Machine-learning estimates, not calculations

With ML-predicted HSE06, we obtain for the potassium–lanthanum complex (Kᵢ–La_Ga) in GaN a binding energy Eb (neutral defects, > 0 is attractive) of 0.17 eV.
With surrogate r²SCAN, we obtain for migration of the Re_C–V_C pair in 4H-SiC (space group P6₃mc) (singly positive) a migration barrier of 5.18 eV.
With surrogate HSE06, we obtain for a vacancy of O next to interstitial F in monoclinic ZrO2 (space group P21/c) (remark: shallow levels aren't counted) a donor level (+1/0) above Ev of 4.18 eV.
With ML-estimated HSE06, we obtain for the rhenium–boron complex (Re_Si–B_Si) in quartz (SiO₂) (space group P3₂21) (remark: shallow levels aren't counted) a double donor level (+2/+1) above Ev of 1.52 eV.